Surrogate-model predictions

formula  space group  case  method  remark  result
AlN  #186  Ta diffusing interstitially, wurtzite, charge state 0  ML-estimated DFT-HSE06  -  migration barrier 1.61 eV
sphalerite ZnSe  -  defect pair of an Al atom occupying a Zn lattice site and Cu in an interstitial position  ML-DFT-HSE06  -  E$_{bind}$ for $\mathrm{Al_{Zn}}^{•}$ + $\mathrm{Cu_{i}}^{•}$ -> ($\mathrm{Al_{Zn}}$–$\mathrm{Cu_{i}}$)$^{••}$ (positive means attraction) -0.31 eV
wurtzite GaN  #186  defect pair of an Ag atom occupying a Ga lattice site and a Ge atom occupying a Ga lattice site  ML-predicted DFT-HSE06  -  E$_{bind}$ for $\mathrm{Ag_{Ga}}$′′ + $\mathrm{Ge_{Ga}}^{•}$ -> ($\mathrm{Ag_{Ga}}$–$\mathrm{Ge_{Ga}}$)′ (positive means attraction) 0.98 eV
sapphire (Al$_2$O$_3$)  -  defect pair of a Hf atom occupying an Al lattice site and a Sb atom occupying an Al lattice site  surrogate DFT-HSE06  shallow levels aren't counted  (0/−) acceptor level below the conduction band 1.92 eV